A fitted model's guesses for possibly hypothetical materials (not calculations):

When As$_{3}$Mn$_{4}$ (space group C2/m) is calculated with ML-r2SCAN, the volume-normalized absorption cross section of a small nanosphere in water (700–1350 nm) is 5.60 μm²/μm³.
When Pt$_{4}$SnY$_{2}$Zn$_{3}$ (space group P-4m2) is calculated with ML-r2SCAN, the volume-normalized absorption cross section of a small nanosphere in water (700–1350 nm) is 4.83 μm²/μm³.